## amorphous Zr₀.₈₃Al₀.₁₇O₁.₉₁₅
ML-r²SCAN results
remark: a learned potential made the glass
static dielectric constant: 21.6

## amorphous Zn₀.₅₉Sn₀.₃₃In₀.₀₈O₁.₃₇
ML-r²SCAN results
remark: a learned potential made the glass
static dielectric constant: 14.5

## amorphous Zn₀.₅₄Ti₀.₄₆O₁.₄₆
ML-r²SCAN results
remark: a learned potential made the glass
static dielectric constant: 21.7

## amorphous Y49Nb27La14Al10 oxide
ML-r²SCAN results
remark: a learned potential made the glass
static dielectric constant: 20.5

## amorphous Ti₀.₃₂Si₀.₂₉Sr₀.₂₃Al₀.₁₆O₁.₆₉
ML-r²SCAN results
remark: a learned potential made the glass
static dielectric constant: 11.1

## amorphous Si65Al35 oxynitride with 50% N
ML-r²SCAN results
remark: a learned potential made the glass
static dielectric constant: 7.7

## amorphous La₀.₃₂Al₀.₂₈Si₀.₂₁Te₀.₁₉O₁.₇
ML-r²SCAN results
remark: a learned potential made the glass
static dielectric constant: 13.7

## amorphous La38Lu34Fe16Hf12 oxide
ML-r²SCAN results
remark: a learned potential made the glass
static dielectric constant: 19.9

## amorphous Hf₀.₅La₀.₃₂Ta₀.₁Si₀.₀₈O₁.₈₉
ML-r²SCAN results
remark: a learned potential made the glass
static dielectric constant: 19.6

## amorphous Zr82Ta18 oxide
ML-r²SCAN results
remark: a learned potential made the glass
static dielectric constant: 23.5

## amorphous Zr76Si24 oxide
ML-r²SCAN results
remark: a learned potential made the glass
static dielectric constant: 17.6

## amorphous As₃Se₉₇
ML-r²SCAN results
remark: a learned potential made the glass
static dielectric constant: 8.3

## amorphous Si₀.₅₉Sr₀.₂₁Ca₀.₁₂Zr₀.₀₈O₁.₆₇
ML-r²SCAN results
remark: a learned potential made the glass
static dielectric constant: 8.2

## amorphous Ge₁₄Hf₄₂Te₄₄
ML-r²SCAN results
remark: a learned potential made the glass
static dielectric constant: 19.5

## amorphous P₀.₆₅Sn₀.₁₂Si₀.₁₃Ge₀.₁O₂.₃₂₅
ML-r²SCAN results
remark: a learned potential made the glass
static dielectric constant: 5.77

## amorphous Ge₃₉Se₂₀Te₄₁
ML-r²SCAN results
remark: a learned potential made the glass
static dielectric constant: 21.5